Learned estimates of DFT results for materials that may not exist (not simulated directly).

Pd5AlSe (palladium aluminum selenide) (P4/mmm), V_Se[0] defect, Se-rich | ML-r2SCAN meta-GGA | formation energy E_f 1.61 eV
Sc2SnO5 (scandium tin oxide) (Amm2), V_O[0] defect, O-rich | ML-r2SCAN meta-GGA | formation energy E_f 4.19 eV
NaGa4Cu3O8 (R-3m), neutral Cu vacancy, Cu-rich | ML-r2SCAN meta-GGA | formation energy E_f 0.81 eV
CaPt3Ga2 (P6/mmm), neutral Pt vacancy, Pt-rich | ML-r2SCAN meta-GGA | formation energy E_f 2.02 eV